Estimates, from a fitted model

# ML-estimated longitudinal sound velocity v_L [km/s]; ML-estimated coefficient of linear thermal expansion [10⁻⁶/K]; ML-estimated formation enthalpy per atom [eV/atom]; ML-estimated characteristic Debye temperature [K]
LiRb2I3: 2.33, 45, -1.61, 125
Hf2HN4: 5.5, 7.6, -1.19, 369
Ba0.92Ni4Sb7.7Sn4.3: 4.24, 13, -0.31, 263
Mg2Si0.44Pb0.55Bi0.0075In0.0025: 4.89, 15, -0.20, 354
TiCoN: 8.2, 9, -1.14, 679
EuYbC4N7: 5.4, 10, -0.62, 352
CaH4SeO6: 4.75, 21, -1.48, 357
Cu2In0.1Ge0.9Se3: 3.60, 9, -0.31, 237
ZrCuCl6: 2.84, 25, -1.61, 178
LiCo6Pt4: 4.68, 13, -0.16, 329
ZnSiSb2: 4.46, 6.6, -0.06, 280
Ag2Se0.89S0.11: 3.03, 21, -0.12, 147
Sr2MgPAs: 4.73, 13, -1.19, 298
Mn3Zr3Nb4Co4Si13: 7.3, 9, -0.66, 562
K0.06Tl0.94Bi2: 2.17, 23, -0.05, 99.0
SbI5: 1.89, 36, -0.17, 98.6
CaCo1.8216Ge0.0184As2: 4.74, 16, -0.64, 270
Rb4EuCl6: 3.09, 31, -2.37, 169
Co3S: 5.6, 13, -0.20, 382
Ca2TcO4: 7.0, 11, -2.70, 498
Mo2AlC: 6.8, 8, -0.23, 510
P63/mmc Ti2Al0.3Au0.7C: 6.0, 9, -0.72, 441
KSbP2Se7: 2.57, 21, -0.40, 156
Cu2SiO4: 6.1, 9, -1.79, 479